amorphous Ta73Si27 oxynitride with 12% N by ML-r2SCAN meta-GGA (remark: a learned potential made the glass) -> formation energy -2.66 eV per atom
Se0.59As0.29Ge0.12 glass by ML-r²SCAN+D3 (remark: a learned potential made the glass) -> formation energy -0.08 eV per atom
amorphous Ga4Ge4Sb5Te87 by ML-r²SCAN+D3 (remark: a learned potential made the glass) -> formation energy 0.06 eV per atom
silicon magnesium oxynitride glass (Si0.77Mg0.23O0.941N0.553) by ML-r2SCAN meta-GGA (remark: a learned potential made the glass) -> formation energy -2.15 eV per atom
amorphous As95Ti5 oxynitride with 20% N by ML-r2SCAN meta-GGA (remark: a learned potential made the glass) -> formation energy -1.54 eV per atom
yttrium silicon aluminum oxynitride glass (Y0.39Si0.32Al0.29O1.468N0.128) by ML-r2SCAN meta-GGA (remark: a learned potential made the glass) -> formation energy -3.18 eV per atom
S0.85Si0.11Te0.04 glass by ML-r²SCAN+D3 (remark: a learned potential made the glass) -> formation energy -0.15 eV per atom
amorphous As31Te25Se44 by ML-r²SCAN+D3 (remark: a learned potential made the glass) -> formation energy 0.03 eV per atom